Machine-learning estimates, not calculations

C49-structured titanium disilicide (001)–gold (001) interface | ML-r²SCAN+rVV10 (remark: this method has passed no lab check, and failed one on pairs that react) | W_sep 2.69 J/m^2
cubic HoTl (110)/cubic LaMg2 (110) | ML-r²SCAN+rVV10 | W_sep 1.97 J/m^2
hexagonal tungsten disulfide (0001)/rhombohedral strontium orthovanadate (0001) | ML-r²SCAN+rVV10 | W_sep 0.37 J/m^2
cubic tantalum (110)/trigonal silicon ditelluride (0001) | ML-r²SCAN+rVV10 | W_sep 2.96 J/m^2
cubic Ir3Ge7 (100)/cubic gallium antimonide (100) | ML-r²SCAN+rVV10 (remark: this method failed a lab check: work of separation) | W_sep 1.68 J/m^2
cubic vanadium nitride (100)/cubic lithium (110) | ML-r²SCAN+rVV10 | W_sep 1.8 J/m^2
Pm-3m TiIr3(100) on R-3m Bi2Te3(0001) | ML-r²SCAN+rVV10 (remark: this method failed a lab check: work of separation) | W_sep 2.03 J/m^2
monoclinic Sb2AsS2 (20-1)/orthorhombic antimony trisulfide (100) | ML-r²SCAN+rVV10 | W_sep 0.33 J/m^2
yttrium monosilicide (111)–zirconium (0001) interface | ML-r²SCAN+rVV10 (remark: this method has passed no lab check, and failed one on pairs that react) | W_sep 2.71 J/m^2
Rh(111) on Na2O(110) (antifluorite structure) | ML-r²SCAN+rVV10 (remark: this method failed a lab check: a work of adhesion's change between two substrates) | W_sep 1.42 J/m^2
calcium titanate (100)–beryllium (0001) interface | ML-r²SCAN+rVV10 (remark: this method failed a lab check: a work of adhesion's change between two substrates) | W_sep 1.06 J/m^2
tetragonal dihafnium silicide (001)/cubic yttrium phosphide (100) | ML-r²SCAN+rVV10 | W_sep 2.61 J/m^2
cubic Co2FeAl (110)/cubic TbZn (110) | ML-r²SCAN+rVV10 | W_sep 3.2 J/m^2
cubic holmium monotelluride (100)/cubic molybdenum (110) | ML-r²SCAN+rVV10 | W_sep 2.35 J/m^2
P4/mbm Nb3Si2(100) on R-3m MgCN2(01-12) | ML-r²SCAN+rVV10 (remark: this method failed a lab check: work of separation) | W_sep 1.28 J/m^2
tetragonal tin (100)/orthorhombic zirconium disilicide (021) | ML-r²SCAN+rVV10 | W_sep 1.35 J/m^2